Machine-learning estimates, not calculations

estimated HSE06 predicts that the Be_Hf-Y_Hf complex in HfO2 (space group Pca21) has a binding energy evaluated at mid-gap of -0.04 eV.
estimated hybrid DFT (HSE06) predicts that vanadium incorporated on the Si sublattice adjacent to Se incorporated on the C sublattice in 4H-SiC has an E$_{b}$ for (Se$_{\mathrm{C}}$-vanadium$_{\mathrm{Si}}$)$^{0}$ from Se$_{\mathrm{C}}^{+1}$ + vanadium$_{\mathrm{Si}}^{-1}$ (> 0 is attractive) of 1.66 eV.